amorphous SiO2–Ga2O3–In2O3–HfO2 (65.5 mol% SiO2, 10.1 mol% Ga2O3, 8.9 mol% In2O3, 15.5 mol% HfO2); ML-r2SCAN+rVV10 (remark: a learned potential made the glass); Young's modulus: 80 GPa
rhombohedral Sb2SnTe4 [R-3m], (10-110) face, from the bulk band edges; ML-r2SCAN+rVV10; ionization potential: 4.42 eV
NaTlCoCl4 [P21/m]; ML-r2SCAN+U+rVV10 and HSE06; static dielectric constant: 9.0
ScGaSb2 [P3m1]; ML-r2SCAN+rVV10; estimated band gap: 0.00 eV